Within ML-hybrid DFT (HSE06), lithium on the mercury site in HgAg4Ge2S7 (space group Cc) (remark: further charges may be stable) is found to have a (0/-) thermodynamic transition level below the conduction band edge of 1.5 eV.